Surrogate-model predictions

1. hexagonal GaN, complex of a molybdenum atom occupying a gallium site and zinc replacing a gallium atom: surrogate HSE06 (remark: shallow levels aren't counted) transition level for +2/+1 relative to the VBM 1.24 eV
2. β-Si3N4, substitutional Y on the Si site and Al occupying one Si site on neighbouring sites: ML-estimated HSE06 binding energy (positive if they attract) (Al_Si(0) + Y_Si(+1) → Al_Si–Y_Si(+1)) 0.51 eV
3. polar orthorhombic HfO2, Ta on Hf's site next to Te on O's site: estimated HSE06 reaction energy gain for Ta_Hf(+1) + Te_O(0) → Ta_Hf–Te_O(+1) 0.58 eV
4. molybdenite (MoS2) in P63/mmc, F on S's site next to interstitial C: ML-HSE06 defect-pair binding energy for F_S(0) + C_i(-1) → F_S–C_i(-1) 1.76 eV
5. 4H-SiC, interstitial N atom in the first coordination shell of the S_Si substitutional defect: ML-HSE06 (remark: shallow levels aren't counted) transition level for +1/0 relative to the VBM 2.36 eV
6. cubic BAs, single In atom replacing B and one Mg atom in place of a host B atom side by side: ML-estimated HSE06 (remark: shallow levels aren't counted) 0/-1 ionization level above the VBM 0.21 eV
7. zinc-blende InP, B on In's site next to a vacancy of P: estimated HSE06 (remark: shallow levels aren't counted) CBM-referenced depth of ε(+1/0) 0.08 eV
8. θ-Al2O3, Ca on the Al sublattice and Mg occupying one Al site side by side: ML-predicted HSE06 binding energy (attraction positive) for Ca_Al(+1) + Mg_Al(0) → Ca_Al–Mg_Al(+1) 0.66 eV
9. c-Si, Ti substituting for Si immediately neighbouring Se occupying one Si site: ML-estimated HSE06 binding energy of the complex formed via Se_Si(+1) + Ti_Si(0) → Se_Si–Ti_Si(+1) 0.63 eV
10. zinc-blende BN, P on B's site next to Si on B's site: surrogate HSE06 (remark: shallow levels aren't counted) transition level above valence band (+3/+1) 3.4 eV
11. wurtzite AlN, nearest-neighbor pair of Sn at an Al site and Mn replacing an Al atom: estimated HSE06 binding energy, neutral complex from neutral partners 3.01 eV
12. zinc-blende GaAs, Ni interstitial beside La substituting for Ga: ML-predicted HSE06 (remark: shallow levels aren't counted) +2/+1 thermodynamic level (from VBM) 0.04 eV